# Machine-learning estimates for materials that may not exist (not calculations)

Formula; Symmetry; Theory; Result
tetragonal Mn3RhIr12; P4/mmm; ML-DFT (r2SCAN); mass density 18.8 g/cm³
orthorhombic W2PtO6; Pbcn; ML-DFT (r2SCAN); net magnetic moment μ 0.000 μB per atom
triclinic MgTi2CrSO9; P-1; ML-r2SCAN+U; magnetic transition temperature from mean-field theory (MFT) 54 K
Pm-3m ErMg(111)/P-3m1 Ta2C(01-11) interface; -; ML-r2SCAN+rVV10; ΔΦ (ErMg relative to Ta2C) -1.55 eV
trigonal Li2Mn3Be6Tc6As10; P-31m; ML-DFT (r2SCAN); maximum ρλ over the transport axes 118 ×10⁻¹⁶ Ω m²
orthorhombic Mg6GaCu2; Cmmm; ML-DFT (r2SCAN); absorption cross section per particle volume (C_abs/V) for a small sphere immersed in water, 400 to 700 nm 8.62 μm²/μm³
tetragonal LaCu2ScO2Te2; P4mm; ML-DFT (r2SCAN); mh* along c 2.49 m₀
rhombohedral CeZnAsSb; R-3m; ML-r2SCAN + spin-orbit coupling; conduction-band spin-splitting coefficient α 0.0000 eV Å
monoclinic Sr2Ag2USe5; C2/m; ML-r2SCAN+rVV10; ΔEf with SOC -1.47 eV atom⁻¹
orthorhombic BaLaAs10; Pmmm; ML-DFT (r2SCAN); minimum plasma frequency 1.36 eV
monoclinic Y3RhAl3Ga2; Pm; ML-DFT (r2SCAN); absorption cross section per particle volume (C_abs/V) for a small sphere immersed in water, 400 to 700 nm 13.6 μm²/μm³
Sc2Pt2Al3Ge; Cm; ML-DFT (r2SCAN); intensity reflection coefficient at 650 nm 54.9 %
monoclinic Y2MgHfS6; P21/c; ML-r2SCAN+rVV10 shifted to the HSE06 gap; optical constant n at 589 nm 2.75
orthorhombic RaCeO3; Pnma; ML-r2SCAN shifted to the HSE06 gap; RI at 589 nm (along c) 2.12
orthorhombic Ca3Au; Cmcm; ML-r2SCAN+rVV10; Fermi-surface rms average of vF 4.24 ×10⁵ m/s
ZnScInS4; Imma; ML-DFT (r2SCAN); predicted volume deformation potential of the minimum direct band gap 0.39 eV
tetragonal RbIn(NH2)4; P4/n; ML-r2SCAN+rVV10; vibrational Helmholtz energy A_vib at 200 K 186.7 meV per atom
Y2In3PdGe4; P-4m2; ML-DFT (r2SCAN); intensity reflection coefficient at 550 nm 61.6 %
orthorhombic Ge5AuGa2; Immm; ML-DFT (r2SCAN); interband part of Im ε(ω) at a photon energy of 3 eV 18.1
cubic Zr6Co7Al17; Fm-3m; ML-DFT (r2SCAN); perceptual lightness L* 77.1
monoclinic C7H8Cl2Ca4; C2; ML-r2SCAN+rVV10 shifted to the HSE06 gap; long-wavelength limit of the optical refractive index n∞ 1.91
tetragonal Ca4InO5; I4/m; ML-DFT (r2SCAN); unscreened free-electron (Drude) plasma energy 2.17 eV
hexagonal CaLa2Si6; P6/mmm; ML-DFT (r2SCAN); interband part of Im ε(ω) at a photon energy of 0.5 eV 77
trigonal LaAlTeO6; P-31c; ML-r2SCAN and HSE06; n 1.83